Properties predicted by machine learning for materials that may not exist.

Formula & Symmetry & Method & E_ad of H using RPBE [eV] \\
\hline
Pt3Ca2O8(0001) surface & R-3m & ML-RPBE & -0.14 \\